Estimated by a model fitted to DFT

compound & theory & work of separation [J/m²] \\
\hline
PaAs2(001) (P4/nmm) deposited on NbN(10-10) (P-6m2) & surrogate r²SCAN+rVV10 & 1.9 \\
AgI(110) (F-43m) deposited on InGaP2(100) (P-4m2) [zincblende (110)] & surrogate r²SCAN+rVV10 & 0.5 \\
PtIn2(111) (Fm-3m) deposited on RuO2(100) (P4_2/mnm) & surrogate r²SCAN+rVV10 & 1.2 \\
Pmmn Cu3Al(001) on Fm-3m YP(100) & surrogate r²SCAN+rVV10 & 2 \\